Surrogate-model predictions

[ML-estimated r2SCAN+rVV10] film of Ba₂PCl(011̄2) on trigonal La₂O₃(011̄1): interfacial work of separation = 0.33 J/m2
[ML-estimated r2SCAN+rVV10] film of SrPd₅(101̄0) on Pt₂Si(101): interfacial work of separation = 3.09 J/m2
[ML-estimated r2SCAN+rVV10] Pm-3m BaNbO3(100) on Pm-3m LuPd(110): interfacial work of separation = 1.82 J/m2
[ML-estimated r2SCAN+rVV10] film of TiH₂(101) on Sr₂Si(100) (remark: this method failed a lab check: work of separation): interfacial work of separation = 0.78 J/m2
[ML-estimated r2SCAN+rVV10] film of hexagonal Co(101̄0) on KDyS₂(101̄1) (remark: this method failed a lab check: work of separation): interfacial work of separation = 1.22 J/m2
[ML-estimated r2SCAN+rVV10] Fm-3m ScSe(100) on Fd-3m ZrW2(100): interfacial work of separation = 2.83 J/m2
[ML-estimated r2SCAN+rVV10] film of tetragonal GeO₂(100) on GaS(0001): interfacial work of separation = 0.21 J/m2
[ML-estimated r2SCAN+rVV10] film of Ir(100) on TlInSe₂(110) (remark: this method failed a lab check: work of separation): interfacial work of separation = 2.33 J/m2
[ML-estimated r2SCAN+rVV10] C2/m TaAs2(10-1) on Pm-3m YAg(111): interfacial work of separation = 2.61 J/m2
[ML-estimated r2SCAN+rVV10] film of LaPt₂(111) on YSe(100): interfacial work of separation = 1.55 J/m2
[ML-estimated r2SCAN+rVV10] film of PbI₂(0001) on BaS(100): interfacial work of separation = 0.25 J/m2
[ML-estimated r2SCAN+rVV10] film of ZrNi₃(0001) on MnPS₃(001) (remark: this method failed a lab check: work of separation): interfacial work of separation = 1.52 J/m2
[ML-estimated r2SCAN+rVV10] P4/mcc NbTe4(100) on P213 RuGe(100) (remark: this method failed a lab check: work of separation): interfacial work of separation = 1.34 J/m2
[ML-estimated r2SCAN+rVV10] P-3m1 SnSe2(0001) on Fmmm Rb2P3(111): interfacial work of separation = 0.57 J/m2
[ML-estimated r2SCAN+rVV10] film of NiGe(101) on TiGe₂(001): interfacial work of separation = 2.71 J/m2
[ML-estimated r2SCAN+rVV10] P-3m1 Sb2Te(0001) on I4/mcm CuAl2(101): interfacial work of separation = 0.89 J/m2
[ML-estimated r2SCAN+rVV10] Fm-3m ZrN(100) on Pca21 ZrO2(100) (remark: this method failed a lab check: work of separation): interfacial work of separation = 1.97 J/m2
[ML-estimated r2SCAN+rVV10] film of Cr₅B₃(101) on CsPbCl₃(100) (remark: this method failed a lab check: work of separation): interfacial work of separation = 1.47 J/m2
[ML-estimated r2SCAN+rVV10] film of CuInS₂(101) on KZnF₃(110): interfacial work of separation = 0.86 J/m2
[ML-estimated r2SCAN+rVV10] film of NdN(100) on Rh₂O₃(100): interfacial work of separation = 3.29 J/m2
[ML-estimated r2SCAN+rVV10] Mg(0001) in contact with AlF₃(112̄0) (remark: this method failed a lab check: a work of adhesion's change between two substrates): interfacial work of separation = 0.44 J/m2
[ML-estimated r2SCAN+rVV10] P-3m1 Ni2In3(01-11) on P63mc GaN(10-10) (remark: this method failed a lab check: work of separation): interfacial work of separation = 1.54 J/m2
[ML-estimated r2SCAN+rVV10] Fm-3m TaN(100) on Pbca ZnAs(001) (remark: this method failed a lab check: work of separation): interfacial work of separation = 1.23 J/m2
[ML-estimated r2SCAN+rVV10] film of NbP(101) on Zr₃Al₃C₅(0001): interfacial work of separation = 2.7 J/m2
[ML-estimated r2SCAN+rVV10] film of Mo₃Ge(100) on Ni₃Ge(110): interfacial work of separation = 5.12 J/m2
[ML-estimated r2SCAN+rVV10] film of BaSe₃(100) on YVO₄(100): interfacial work of separation = 0.39 J/m2
[ML-estimated r2SCAN+rVV10] Fd-3m ZrW2(111) on F-43m ScPtSb(100) (remark: this method failed a lab check: work of separation): interfacial work of separation = 3.35 J/m2
[ML-estimated r2SCAN+rVV10] film of Pd₁₆S₇(110) on Ti₂AlN(0001): interfacial work of separation = 4.72 J/m2
[ML-estimated r2SCAN+rVV10] film of YGe₃(010) on Sb(011̄5): interfacial work of separation = 1.55 J/m2
[ML-estimated r2SCAN+rVV10] film of hexagonal C(0001) on ZrSi₂(010): interfacial work of separation = 1.04 J/m2
[ML-estimated r2SCAN+rVV10] film of Nb₃Si₂(111) on Pd₂Ge(112̄1): interfacial work of separation = 3.59 J/m2
[ML-estimated r2SCAN+rVV10] film of ZrSi(001) on Mo(110): interfacial work of separation = 4.07 J/m2